Machine-learning estimates, not calculations

At the ML-estimated r2SCAN+rVV10 level, Pnma Ir2Si(100) on F-43m ZnTe(100) (remark: this method failed a lab check: work of separation) shows a work of separation of 1.93 J/m2.

According to ML-estimated r2SCAN+rVV10, Pt₂Si (101) deposited on TaNi₂ (001) has a work of separation of 3.69 J/m2.

At the ML-estimated r2SCAN+rVV10 level, Fd-3m Fe3O4(110) on Pm-3m MgAg(110) shows a work of separation of 1.72 J/m2.

At the ML-estimated r2SCAN+rVV10 level, Ir (110) deposited on MgB₂ (101̄0) shows a work of separation of 5.76 J/m2.

According to ML-estimated r2SCAN+rVV10, Hf₃Ge₂ (110) deposited on Ho (101̄0) has a work of separation of 3.29 J/m2.

At the ML-estimated r2SCAN+rVV10 level, Bi (011̄2) deposited on BaCu₂S₂ (001) (remark: this method failed a lab check: work of separation) shows a work of separation of 0.84 J/m2.

At the ML-estimated r2SCAN+rVV10 level, Ta(110) on YF3(010) (β-YF3 structure) (remark: this method failed a lab check: a work of adhesion's change between two substrates) shows a work of separation of 0.74 J/m2.

At the ML-estimated r2SCAN+rVV10 level, InSb (110) deposited on KHgF₃ (110) shows a work of separation of 1.24 J/m2.

According to ML-estimated r2SCAN+rVV10, hexagonal Co (101̄0) deposited on YGa₂ (0001) has a work of separation of 3.16 J/m2.

At the ML-estimated r2SCAN+rVV10 level, RuB₂ (100) deposited on Li₂S (111) (remark: this method failed a lab check: work of separation) shows a work of separation of 0.83 J/m2.

At the ML-estimated r2SCAN+rVV10 level, Fd-3m MgSc2S4(110) on Pnma YF3(010) shows a work of separation of 0.68 J/m2.

According to ML-estimated r2SCAN+rVV10, InTe (100) deposited on TaC (100) has a work of separation of 1.27 J/m2.

According to ML-estimated r2SCAN+rVV10, Li (111) deposited on TaN (112̄0) [P6̄m2] has a work of separation of 2.64 J/m2.

At the ML-estimated r2SCAN+rVV10 level, YIr₂ (110) deposited on Ti₂GaC (0001) shows a work of separation of 4.88 J/m2.

At the ML-estimated r2SCAN+rVV10 level, ScNbO₄ (010) deposited on hexagonal GaN (101̄0) shows a work of separation of 1.91 J/m2.

According to ML-estimated r2SCAN+rVV10, MgAl₂Se₄ (0001) deposited on SrY₂O₄ (100) has a work of separation of 0.28 J/m2.

At the ML-estimated r2SCAN+rVV10 level, NdS (100) deposited on NbSi₂ (0001) shows a work of separation of 1.87 J/m2.

According to ML-estimated r2SCAN+rVV10, Pm-3n V3Sb(110) on P213 OsSi(100) (remark: this method failed a lab check: work of separation) has a work of separation of 5.59 J/m2.

According to ML-estimated r2SCAN+rVV10, Pnma Sb2Se3(100) on Pca21 CoAsS(010) has a work of separation of 0.46 J/m2.

According to ML-estimated r2SCAN+rVV10, CaAg (010) deposited on Ag₂SiO₃ (011) (remark: this method failed a lab check: work of separation) has a work of separation of 2.48 J/m2.

According to ML-estimated r2SCAN+rVV10, GeSe (100) deposited on SrTe (100) has a work of separation of 0.45 J/m2.

According to ML-estimated r2SCAN+rVV10, Pd₁₆S₇ (110) deposited on ErMg (110) has a work of separation of 3.71 J/m2.

At the ML-estimated r2SCAN+rVV10 level, Pb (111) deposited on BeO (0001)A (remark: this method failed a lab check: work of separation) shows a work of separation of 0.56 J/m2.

According to ML-estimated r2SCAN+rVV10, Nb₃Sn (100) deposited on BaS (100) (remark: this method failed a lab check: work of separation) has a work of separation of 1.05 J/m2.

At the ML-estimated r2SCAN+rVV10 level, Ba (110) on a ThO₂ (110) (fluorite structure) substrate (remark: this method failed a lab check: a work of adhesion's change between two substrates) shows a work of separation of 0.85 J/m2.

At the ML-estimated r2SCAN+rVV10 level, CoSn (0001) deposited on ZrSi (001) shows a work of separation of 3.56 J/m2.

At the ML-estimated r2SCAN+rVV10 level, KZnF₃ (110) deposited on orthorhombic CaSnO₃ (100) shows a work of separation of 2.17 J/m2.

According to ML-estimated r2SCAN+rVV10, Al(001) on WSi2(110) (molybdenum disilicide structure) (remark: this method has passed no lab check, and failed one on pairs that react) has a work of separation of 2.71 J/m2.

At the ML-estimated r2SCAN+rVV10 level, Pm-3m TiRu(100) on Pm-3m RbCaF3(110) (remark: this method failed a lab check: work of separation) shows a work of separation of 1.01 J/m2.

According to ML-estimated r2SCAN+rVV10, Pnma MgB4(100) on R-3m Bi4Te3(10-14) has a work of separation of 0.67 J/m2.

According to ML-estimated r2SCAN+rVV10, NbC (100) deposited on Pd₁₃Te₃ (100) has a work of separation of 2.87 J/m2.

At the ML-estimated r2SCAN+rVV10 level, HfRu (100) deposited on Mg (0001) shows a work of separation of 3.43 J/m2.